compound  symmetry  case  method  remark  result
crystalline MoVN₂/a-HfSiO₄  -  -  ML-DFT (r2SCAN)  a learned potential made the glass; this method failed a lab check  effective work function 4.24 eV
ordered CaGe₀.₅Si₀.₅  P2₁/m, #11  (100) face  ML-DFT (r2SCAN)  -  work function 2.25 eV